# Output of a DFT surrogate

ML-DFT-r2SCAN predicts that calcium magnesium tin oxide (CaMgSn2O6) (P4/mmm, tetragonal) has a me* of 0.28 m₀.
ML-DFT-r2SCAN predicts that Ag2BeCuO16V5 (Cmcm, orthorhombic) has a me* of 10.2 m₀.
ML-DFT-r2SCAN gives francium zinc fluoride (Fr2ZnF4) (I4/mmm, tetragonal) a me* of 0.41 m₀.
ML-r2SCAN+rVV10 gives C14H10Br2N2O2 (P2_1/c, monoclinic) a me* of 5.1 m₀.